Estimates for ideal, clean interfaces

Pt(001)/N-terminated ε-TaN-type TaN(11$\bar{2}$1) by ML-estimated r2SCAN+rVV10 (remark: this method has passed no lab check, and failed one on pairs that react) → work of separation 3.55 J/m²
hexagonal WS$_2$(0001) covered by hexagonal InGaO$_3$(0001) by ML-estimated r2SCAN+rVV10 → work of separation 0.24 J/m²